Estimates from a network trained on simulations for possibly hypothetical materials.

ML-r2SCAN run on Ba2CuIn7 (space group Pm) finished: worst-axis ρ_0λ = 46 ×10⁻¹⁶ Ω m²
ML-r2SCAN run on triclinic YMo (space group P-1, No. 2) finished: worst-axis ρ_0λ = 33 ×10⁻¹⁶ Ω m²
ML-r2SCAN run on trigonal InNiRhPt (space group P312, No. 149) finished: worst-axis ρ_0λ = 15 ×10⁻¹⁶ Ω m²
ML-r2SCAN run on monoclinic Ce4TiO4Te4 (space group C2/m, No. 12) finished: worst-axis ρ_0λ = 211 ×10⁻¹⁶ Ω m²
ML-r2SCAN run on rhombohedral NbNi2C2 (space group R-3m, No. 166) finished: worst-axis ρ_0λ = 14 ×10⁻¹⁶ Ω m²
ML-r2SCAN run on tetragonal ScCrGa5 (space group P4/mmm, No. 123) finished: worst-axis ρ_0λ = 19 ×10⁻¹⁶ Ω m²
ML-r2SCAN run on Pd2SnAl3 (space group Pmc21) finished: worst-axis ρ_0λ = 25 ×10⁻¹⁶ Ω m²
ML-r2SCAN run on monoclinic Sr2GaIn2 (space group C2/m, No. 12) finished: worst-axis ρ_0λ = 72 ×10⁻¹⁶ Ω m²
ML-r2SCAN run on orthorhombic HfCo6Zn6 (space group Immm, No. 71) finished: worst-axis ρ_0λ = 22 ×10⁻¹⁶ Ω m²
ML-r2SCAN run on hexagonal LaRh6In4 (space group P-6m2, No. 187) finished: worst-axis ρ_0λ = 23 ×10⁻¹⁶ Ω m²
ML-r2SCAN run on Zr3Cr8Sn (space group Pm) finished: worst-axis ρ_0λ = 64 ×10⁻¹⁶ Ω m²
ML-r2SCAN run on monoclinic Co2In2Ga (space group C2/c, No. 15) finished: worst-axis ρ_0λ = 48 ×10⁻¹⁶ Ω m²